Machine-learning estimates, not calculations

{"formula": "BaF₂ (111)/Zr (0001) interface", "xc": "ML-estimated r2SCAN+rVV10", "remark": "this method failed a lab check: a work of adhesion's change between two substrates", "ideal work of separation [J m-2]": 0.86}
{"formula": "R-3m TlErS2(0001) on Cmce P(010)", "xc": "ML-estimated r2SCAN+rVV10", "ideal work of separation [J m-2]": 0.21}
{"formula": "R-3m RbErO2(0001) on R-3m NaYS2(0001)", "xc": "ML-estimated r2SCAN+rVV10", "ideal work of separation [J m-2]": 1.02}
{"formula": "P3₂21 SiO₂ (101̄1) deposited on R3m GeTe (112̄0)", "xc": "ML-estimated r2SCAN+rVV10", "ideal work of separation [J m-2]": 1.37}
{"formula": "Fm-3m NbC(100) on Fm-3m PbTe(110)", "xc": "ML-estimated r2SCAN+rVV10", "remark": "this method failed a lab check: work of separation", "ideal work of separation [J m-2]": 0.89}
{"formula": "Pm3̄m TbZn (110) deposited on Im3̄m W (111)", "xc": "ML-estimated r2SCAN+rVV10", "ideal work of separation [J m-2]": 3.67}
{"formula": "Cmcm TaB (010) deposited on I4₁/amd Sn (110)", "xc": "ML-estimated r2SCAN+rVV10", "ideal work of separation [J m-2]": 3.46}
{"formula": "F4̄3m BP (110) deposited on Cmcm InI (010)", "xc": "ML-estimated r2SCAN+rVV10", "ideal work of separation [J m-2]": 0.81}